## monoclinic Mg2VAu8(023) surface (C2/m, no. 12)
ML-DFT-r2SCAN results
isotropic part of the surface stress tensor (positive for tension): 1.80 N/m

## monoclinic Sr2Pd2Si(100) surface (C2/c, no. 15)
ML-DFT-r2SCAN results
isotropic part of the surface stress tensor (positive for tension): 1.31 N/m

## La4FeSn4Os3 (Imm2), (031) surface
ML-DFT-r2SCAN results
isotropic part of the surface stress tensor (positive for tension): 1.04 N/m

## monoclinic Bi4Sb2Se9(11-1) surface (C2/c, no. 15)
ML-r2SCAN+rVV10 results
isotropic part of the surface stress tensor (positive for tension): 0.16 N/m

## orthorhombic Al2BiSb(110) surface (Pmc2_1, no. 26)
ML-DFT-r2SCAN results
isotropic part of the surface stress tensor (positive for tension): 0.46 N/m

## trigonal BaLa8Ga28Pt3(10-13) surface (P-3m1, no. 164)
ML-DFT-r2SCAN results
isotropic part of the surface stress tensor (positive for tension): 1.11 N/m

## orthorhombic Mn3RhP2(100) surface (Pmc2_1, no. 26)
ML-DFT-r2SCAN results
isotropic part of the surface stress tensor (positive for tension): 0.42 N/m

## orthorhombic Ag2SiO3(100) surface (Cmc2_1, no. 36)
ML-DFT-r2SCAN results
isotropic part of the surface stress tensor (positive for tension): 0.04 N/m

## Cs2CuF4 (Cmce), (001) surface
ML-DFT-r2SCAN results
isotropic part of the surface stress tensor (positive for tension): 0.18 N/m

## orthorhombic YRhBi2(100) surface (Immm, no. 71)
ML-DFT-r2SCAN results
isotropic part of the surface stress tensor (positive for tension): 1.27 N/m

## Zr4CoGa3 (I4/mcm), (100) surface
ML-DFT-r2SCAN results
isotropic part of the surface stress tensor (positive for tension): 1.45 N/m

## CaNiAs2O7 (P-1), (001) surface
ML-r2SCAN+U results
isotropic part of the surface stress tensor (positive for tension): 0.31 N/m